{"compound": "LaO₆Se₂Tl", "space_group": "No. 148", "method": "ML-r²SCAN shifted to the HSE06 gap", "589 nm birefringence": 0.103}
{"compound": "BaIn2F8", "space_group": "C2/m", "method": "ML-r2SCAN", "vibrational contribution to the free energy at 200 K [meV per atom]": 31.9}